Machine-learning estimates, not calculations

{"compound": "Ir(001) on YB6(111) (calcium hexaboride structure)", "method": "surrogate r2SCAN+rVV10", "remark": "this method has passed no lab check, and failed one on pairs that react", "ideal work of separation (W_sep) [J/m^2]": 3.86}
{"compound": "α-Ti2Se(100)/tetragonal tin(101)", "method": "surrogate r2SCAN+rVV10", "separation work [J/m^2]": 2.36}
{"compound": "orthorhombic AlGaN2(110) [wurtzite (10-10)]/monoclinic zinc metasilicate (100)", "method": "surrogate r2SCAN+rVV10", "separation work [J/m^2]": 2.34}
{"compound": "P-3m1 TiTe2(0001) on Cmcm TaB(010)", "method": "surrogate r2SCAN+rVV10", "separation work [J/m^2]": 2.23}
{"compound": "CuPd(110)–Sr-terminated strontium molybdate(IV) (001) (cubic perovskite structure) interface", "method": "surrogate r2SCAN+rVV10", "remark": "this method has passed no lab check, and failed one on pairs that react", "ideal work of separation (W_sep) [J/m^2]": 1.53}
{"compound": "cubic Ir3Ge7(100)/tantalum nitride (10-10) [P-6m2]", "method": "surrogate r2SCAN+rVV10", "separation work [J/m^2]": 1.8}
{"compound": "P63/mmc Ta4AlC3(0001) on P42/n Zr3Ge(100)", "method": "surrogate r2SCAN+rVV10", "separation work [J/m^2]": 3.75}
{"compound": "Pm-3m NiAl(110) on P4/mbm RbAlF4(111)", "method": "surrogate r2SCAN+rVV10", "remark": "this method failed a lab check: work of separation", "separation work [J/m^2]": 0.41}
{"compound": "Pbam Ru5Si3(100) on Fm-3m Ca(100)", "method": "surrogate r2SCAN+rVV10", "separation work [J/m^2]": 3}
{"compound": "Fm-3m Co2MnGa(110) on Pnma Sb2Se3(100)", "method": "surrogate r2SCAN+rVV10", "remark": "this method failed a lab check: work of separation", "separation work [J/m^2]": 1.71}
{"compound": "monoclinic ditellurium pentoxide (10-1)/tetragonal tin dioxide (100)", "method": "surrogate r2SCAN+rVV10", "separation work [J/m^2]": 1.88}
{"compound": "tetragonal dicobalt boride (110)/rock-salt lutetium nitride (100)", "method": "surrogate r2SCAN+rVV10", "remark": "this method failed a lab check: work of separation", "separation work [J/m^2]": 2.8}
{"compound": "tetragonal germanium dioxide (100)/cubic copper(I) iodide (110)", "method": "surrogate r2SCAN+rVV10", "separation work [J/m^2]": 0.41}
{"compound": "cubic LaNi2(110)/tetragonal zirconia(100)", "method": "surrogate r2SCAN+rVV10", "remark": "this method failed a lab check: work of separation", "separation work [J/m^2]": 1.95}
{"compound": "orthorhombic Bi2GeO5(100)/rhombohedral cadmium cyanamide (11-20)", "method": "surrogate r2SCAN+rVV10", "separation work [J/m^2]": 1.23}
{"compound": "orthorhombic Nb3B4(001)/AuCu3-type TmIn3(110)", "method": "surrogate r2SCAN+rVV10", "separation work [J/m^2]": 3.12}